Machine-learning estimates, not calculations

Ni3Si(110) on GaF3(01-12)
functional: ML-r2SCAN+rVV10
remark: this method failed a lab check: work of separation
work of separation: 1.01 J/m²

P4/nmm PrOI(001) on Pm-3m SrTiO3(100)
functional: ML-r2SCAN+rVV10
work of separation: 0.33 J/m²

Sr(10-10) on LiZn(111)
functional: ML-r2SCAN+rVV10
work of separation: 0.95 J/m²

Fm-3m YSe(100) on Fd-3m ZnAl2O4(100)
functional: ML-r2SCAN+rVV10
remark: this method failed a lab check: work of separation
work of separation: 2.53 J/m²

Pd2Si(11-21) on ZrGe(010)
functional: ML-r2SCAN+rVV10
work of separation: 2.57 J/m²

NdZn(100) on Ni3Ge(100)
functional: ML-r2SCAN+rVV10
work of separation: 4.03 J/m²

NbIr(100) on ZrTe5(021)
functional: ML-r2SCAN+rVV10
work of separation: 2.61 J/m²

I4/mmm MoSi2(101) on Fm-3m AcH2(111)
functional: ML-r2SCAN+rVV10
work of separation: 1.84 J/m²

F-43m BAs(110) on Ia-3 La2O3(110)
functional: ML-r2SCAN+rVV10
work of separation: 0.76 J/m²

Pnma LaAsTe(001) on Pnma SrHfO3(010)
functional: ML-r2SCAN+rVV10
work of separation: 1.44 J/m²

Nb4O5(101) on CuAu(110)
functional: ML-r2SCAN+rVV10
work of separation: 2.22 J/m²

LaNi2(110) on Cs2PtC2(10-10)
functional: ML-r2SCAN+rVV10
remark: this method failed a lab check: work of separation
work of separation: 0.71 J/m²

ThN(100) on LaRh2(100)
functional: ML-r2SCAN+rVV10
work of separation: 2.78 J/m²

HfC(100) on CaMg2Bi2(10-11)
functional: ML-r2SCAN+rVV10
remark: this method failed a lab check: work of separation
work of separation: 0.76 J/m²

Ta2C(0001) on β-W(100)
functional: ML-r2SCAN+rVV10
work of separation: 5.86 J/m²

Fe2B(001) on BiGaO3(100)
functional: ML-r2SCAN+rVV10
remark: this method failed a lab check: work of separation
work of separation: 2.15 J/m²

FeNi(001) on Ti8Se3(001)
functional: ML-r2SCAN+rVV10
work of separation: 3.45 J/m²

KSmS2(10-14) on CuInSe2(110)
functional: ML-r2SCAN+rVV10
work of separation: 0.54 J/m²

Cu3Al(100) on FeNi3(110)
functional: ML-r2SCAN+rVV10
work of separation: 3.51 J/m²

rhombohedral Ga2O3(01-12) on YScO3(110)
functional: ML-r2SCAN+rVV10
work of separation: 2.18 J/m²

Pm-3m YAg(111) on Fm-3m Au(110)
functional: ML-r2SCAN+rVV10
work of separation: 3.73 J/m²

TaO2(100) on CaPdF6(01-12)
functional: ML-r2SCAN+rVV10
remark: this method failed a lab check: work of separation
work of separation: 3.53 J/m²

ZnGa2O4(100) on K2MgH4(001)
functional: ML-r2SCAN+rVV10
work of separation: 0.95 J/m²

CuAu3(111) on Co2MnSn(100)
functional: ML-r2SCAN+rVV10
work of separation: 3.2 J/m²

Mo2N(100) on Zr3Al3C5(0001)
functional: ML-r2SCAN+rVV10
work of separation: 2.92 J/m²

SmRh(100) on PdGe(111)
functional: ML-r2SCAN+rVV10
work of separation: 3.56 J/m²

Ni(100) on TaON(100)
functional: ML-r2SCAN+rVV10
remark: this method failed a lab check: work of separation
work of separation: 1.69 J/m²

IrO2(100) on CdP2(100)
functional: ML-r2SCAN+rVV10
remark: this method failed a lab check: work of separation
work of separation: 1.59 J/m²

NaF(100) on RbLaO2(10-14)
functional: ML-r2SCAN+rVV10
work of separation: 0.42 J/m²

PtSn(10-10) on NbP(001)
functional: ML-r2SCAN+rVV10
work of separation: 2.91 J/m²

Fddd TiSi2(010) on P4/mbm Mo3B2(110)
functional: ML-r2SCAN+rVV10
work of separation: 4.32 J/m²

YbHg(110) on La2O2Te(101)
functional: ML-r2SCAN+rVV10
remark: this method failed a lab check: work of separation
work of separation: 1.06 J/m²